Q: What does ML-r²SCAN+rVV10 shifted to the HSE06 gap give for Tl2CeAcS4 (space group P2/m)?
A: The refractive index extrapolated to infinite wavelength is 2.30.

Task: estimate the ML-r²SCAN shifted to the HSE06 gap result for Ra3CuPtO6 (space group C2/c).
Answer: refractive index extrapolated to infinite wavelength 2.12

Task: estimate the ML-r²SCAN shifted to the HSE06 gap result for Ga2TiO5 (space group Cmcm).
Answer: refractive index extrapolated to infinite wavelength 2.02

Task: estimate the ML-r²SCAN+rVV10 shifted to the HSE06 gap result for Mg3W2H18 (space group P-3).
Answer: refractive index extrapolated to infinite wavelength 1.95

Q: What does ML-r²SCAN+rVV10 shifted to the HSE06 gap give for Hf2Ti2I3N4Cl (space group P1)?
A: The refractive index extrapolated to infinite wavelength is 2.61.

Task: estimate the ML-r²SCAN shifted to the HSE06 gap result for Be4SiO3N2 (space group I-4m2).
Answer: refractive index extrapolated to infinite wavelength 1.84

Q: What does ML-r²SCAN shifted to the HSE06 gap give for Rb3Ca2Tl3Cu3F22 (space group P-1)?
A: The refractive index extrapolated to infinite wavelength is 1.535.

Q: What does ML-r²SCAN shifted to the HSE06 gap give for Nd3CuO6 (space group P-1)?
A: The refractive index extrapolated to infinite wavelength is 2.22.

Task: estimate the ML-r²SCAN+rVV10 shifted to the HSE06 gap result for C12H8ClN3SeS (space group P-1).
Answer: refractive index extrapolated to infinite wavelength 1.98

Q: What does ML-r²SCAN shifted to the HSE06 gap + spin-orbit coupling give for La2SiO4Te (space group Pbcm)?
A: The refractive index extrapolated to infinite wavelength is 2.29.

Q: What does ML-r²SCAN+rVV10 shifted to the HSE06 gap give for C6H24I2N4O2 (space group P21/c)?
A: The refractive index extrapolated to infinite wavelength is 1.68.

Q: What does ML-r²SCAN shifted to the HSE06 gap give for K8SnP4 (space group Fd-3m)?
A: The refractive index extrapolated to infinite wavelength is 2.36.

Q: What does ML-r²SCAN shifted to the HSE06 gap give for Li6Al3ClOF12 (space group P21/c)?
A: The refractive index extrapolated to infinite wavelength is 1.447.

Q: What does ML-r²SCAN+U shifted to the HSE06 gap give for AgTiHBr6 (space group P1)?
A: The refractive index extrapolated to infinite wavelength is 2.19.

Task: estimate the ML-r²SCAN+rVV10 shifted to the HSE06 gap result for K3TlIn2Cl6 (space group C2/m).
Answer: refractive index extrapolated to infinite wavelength 1.85

Q: What does ML-r²SCAN shifted to the HSE06 gap give for Ga4Ag4TeSe3O24 (space group P-31c)?
A: The refractive index extrapolated to infinite wavelength is 1.96.

Q: What does ML-r²SCAN shifted to the HSE06 gap give for K3B6O10Br (space group R3m)?
A: The refractive index extrapolated to infinite wavelength is 1.590.

Q: What does ML-r²SCAN+U shifted to the HSE06 gap give for CaFe5Ni2P2O15 (space group Pca21)?
A: The refractive index extrapolated to infinite wavelength is 2.04.

Q: What does ML-r²SCAN shifted to the HSE06 gap give for Na2Cu2US4 (space group Fd-3m)?
A: The refractive index extrapolated to infinite wavelength is 2.42.

Q: What does ML-r²SCAN+rVV10 shifted to the HSE06 gap give for CsCrP2TeSe6 (space group C2)?
A: The refractive index extrapolated to infinite wavelength is 2.61.

Q: What does ML-r²SCAN+U+rVV10 shifted to the HSE06 gap give for HfVF6 (space group Cm)?
A: The refractive index extrapolated to infinite wavelength is 1.493.

Task: estimate the ML-r²SCAN+U shifted to the HSE06 gap result for KNd2CoMo2P2O13 (space group C2/c).
Answer: refractive index extrapolated to infinite wavelength 1.94

Task: estimate the ML-r²SCAN+U shifted to the HSE06 gap result for Ti2GeO2(IO4)2 (space group P21/c).
Answer: refractive index extrapolated to infinite wavelength 2.12

Task: estimate the ML-r²SCAN shifted to the HSE06 gap result for K4Ba6Lu4Te3O22 (space group P-3m1).
Answer: refractive index extrapolated to infinite wavelength 1.92

Task: estimate the ML-r²SCAN shifted to the HSE06 gap result for K5Pr4Si4O16F (space group C2/c).
Answer: refractive index extrapolated to infinite wavelength 1.72

Q: What does ML-r²SCAN shifted to the HSE06 gap give for YAl2CON (space group R-3m)?
A: The refractive index extrapolated to infinite wavelength is 2.45.

Task: estimate the ML-r²SCAN+U shifted to the HSE06 gap result for CuCr2O4 (space group P3).
Answer: refractive index extrapolated to infinite wavelength 2.37

Q: What does ML-r²SCAN shifted to the HSE06 gap give for Nb2Co2GaSb (space group I-42d)?
A: The refractive index extrapolated to infinite wavelength is 4.53.

Q: What does ML-r²SCAN+U shifted to the HSE06 gap give for NaNi2SnCl6F3 (space group P21)?
A: The refractive index extrapolated to infinite wavelength is 1.72.

Task: estimate the ML-r²SCAN+U shifted to the HSE06 gap result for Rb3TiF6 (space group P-1).
Answer: refractive index extrapolated to infinite wavelength 1.446

Q: What does ML-r²SCAN+rVV10 shifted to the HSE06 gap give for C10H13InCl2O2 (space group P-1)?
A: The refractive index extrapolated to infinite wavelength is 1.73.

Task: estimate the ML-r²SCAN+U shifted to the HSE06 gap result for Cs2FeP2O6 (space group C2/m).
Answer: refractive index extrapolated to infinite wavelength 1.68